KCa6V4O17 (C2/m) / ML-r2SCAN+U / highest spin moment in any atom-centred sphere: 0.59 μ_B